This document contains no calculations or measurements, only machine-learned estimates of what each named method would give. Some random noise has been added.

Estimated HSE06 predicts the defect-pair binding energy for a defect pair in cubic BN with a single N vacancy next to substitutional P on the N site (remark: all defects neutral) to be 1.7 eV.
In estimated HSE06, the pair binding energy (energy of the isolated neutral defects minus that of the neutral pair) associated with an interstitial Hf atom immediately neighbouring substitutional P on the As site in zinc-blende GaAs is 0.6 eV.
Estimated association energy (energy released on pairing, with all species neutral) for the Zn interstitial and interstitial F on neighbouring sites in Sc2O3 (estimated HSE06): about 4.7 eV.
Our estimated HSE06 estimate of the neutral complex binding energy for the nearest-neighbour configuration of interstitial Cu and an extra Cr atom between lattice sites in WS2 (P63/mmc) is 0.5 eV.
